Estimates from a network trained on simulations for possibly hypothetical materials (not calculations).

We ran ML-HSE06 + spin-orbit coupling on the interface of ZnSSe (68.75% Se) with ZnSSe (12.5% Se) on a (001) ZnS0.875Se0.125 substrate (remark: this method failed a lab check) and found that its VBO (ZnS0.3125Se0.6875 relative to ZnS0.875Se0.125) is 0.51 eV.